{"formula": "Si18H10Cl2N4O4", "sg": "P-1", "xc": "ML-r2SCAN+rVV10 shifted to the HSE06 gap", "efficiency of an ideal solar cell 0.5 μm thick by direct absorption [%]": 10}
{"formula": "Ba2SrRhO6", "sg": "C2/m, monoclinic", "xc": "ML-r2SCAN shifted to the HSE06 gap", "efficiency of an ideal solar cell 0.5 μm thick by direct absorption [%]": 24}
{"formula": "ZnI2", "sg": "P42/nmc, tetragonal", "xc": "ML-r2SCAN+rVV10 shifted to the HSE06 gap", "efficiency of an ideal solar cell 0.5 μm thick by direct absorption [%]": 1}
{"formula": "ZnCr(TeO3)2", "sg": "C2/c", "xc": "ML-r2SCAN+U shifted to the HSE06 gap", "efficiency of an ideal solar cell 0.5 μm thick by direct absorption [%]": 3}
{"formula": "K2RuNb3O11", "sg": "P1, triclinic", "xc": "ML-r2SCAN shifted to the HSE06 gap", "efficiency of an ideal solar cell 0.5 μm thick by direct absorption [%]": 10}
{"formula": "CoPTe", "sg": "Pca21, orthorhombic", "xc": "ML-r2SCAN shifted to the HSE06 gap", "efficiency of an ideal solar cell 0.5 μm thick by direct absorption [%]": 19}
{"formula": "Ca2GaVO6", "sg": "Fm-3m, cubic", "xc": "ML-r2SCAN shifted to the HSE06 gap", "efficiency of an ideal solar cell 0.5 μm thick by direct absorption [%]": 3}
{"formula": "PbMn2I6", "sg": "R-3m, rhombohedral", "xc": "ML-r2SCAN+rVV10 shifted to the HSE06 gap", "efficiency of an ideal solar cell 0.5 μm thick by direct absorption [%]": 1}